Surrogate-model predictions

ML-r2SCAN+rVV10 run on RbErS2 (10-14)/SrAgP (0001) stack finished: work of separation = 0.9 J/m²
ML-r2SCAN+rVV10 run on Re (10-10)/PtSb (10-11) stack finished: work of separation = 3.2 J/m²